Rough figures, taken from calculations and perturbed at random

Formula & System & Method & Fixed-charge binding energy for Ti_Hf(0) + O_i(-2) → Ti_Hf–O_i(-2) [eV] \\
\hline
polar orthorhombic HfO2 & nearest-neighbor pair of interstitial O and Ti in place of one Hf atom & approximate HSE06 & 0.16 \\